Surrogate-model predictions

surrogate HSE06 gives vacancy-assisted diffusion of substitutional Fe on Ge sites in rutile GeO₂ (q=-3) a migration barrier of 3 eV.

ML-estimated HSE06 gives migration of the Ag interstitial in ordered zinc-blende Si₀.₅Ge₀.₅ (q=0) a migration barrier of 0.52 eV.

ML-predicted r2SCAN gives migration of the Se interstitial in bixbyite In₂O₃ (q=+4) a migration barrier of 1.58 eV.

estimated r2SCAN predicts that migration of the Ge interstitial in zinc-blende InP (q=-2) has a migration barrier of 1.06 eV.